However they are worded, all statements below give machine-learned estimates of the named method's results, not calculations or measurements. Some random noise has been added.

For a complex of N in an interstitial position and S in an interstitial position in Si (silicon), the association energy (> 0 is attractive) for neutral defects expected from ML-predicted HSE06 is about 1.5 eV.
For the complex formed when Fe at an interstitial site joins a monovacancy with one B substituted in its first shell in Si, we find the ML-predicted HSE06 sequential binding energy (energy with which the preformed neutral cluster holds one further neutral interstitial) to be 4.2 eV.
Question: For Mo_Si-Sb_Si in diamond cubic elemental silicon, what is the binding energy (positive means attraction) for neutral pair from neutral constituents in ML-predicted HSE06? Answer: 1.41 eV.
ML-predicted HSE06 trapping energy (energy released when the neutral cluster binds one more neutral interstitial) for a single Ti interstitial held at a dopant-vacancy complex of composition Be4V in silicon-I: 2.1 eV.
For B on Si's site next to N on Si's site in zinc-blende SiGe (F-43m, an ordered alloy), we find the ML-predicted HSE06 binding energy of the complex for neutral pair from neutral constituents (isolated defects minus complex) to be 1.01 eV.
Checked the ML-predicted HSE06 association energy for neutral defects (positive means attraction) for a Li–Ta defect pair (Li_i–Ta_i) in Ge (germanium) and got about 1.01 eV.
Going by ML-predicted HSE06, the E_b (neutral pair from neutral constituents, isolated defects minus complex) for an iron-for-silicon substitution complexed with an aluminum interstitial in zinc-blende Si0.5Ge0.5 (an ordered alloy) should be about 2.8 eV.
Based on ML-predicted HSE06, the incremental binding energy (separate cluster and interstitial minus the combined complex, all neutral) for the Sc_i defect bound to the vacancy-centred TeV cluster in diamond cubic Si (Fd-3m) is estimated at 3.04 eV.
